| Compound | Space group | Method | Band gap E$_g$ neglecting spin-orbit coupling (r2SCAN) [eV] |
|---|---|---|---|
| RbXeF$_7$ | P2$_1$ | ML-DFT (r2SCAN) | 3.49 |
| Rb2MnSnS4 | I-4 | ML-DFT (r2SCAN) | 1.95 |
| YO2 | C2/m | ML-DFT (r2SCAN) | 4.39 |
| MnH3C7N3 | P-1, No. 2 | ML-DFT (r2SCAN) | 2.13 |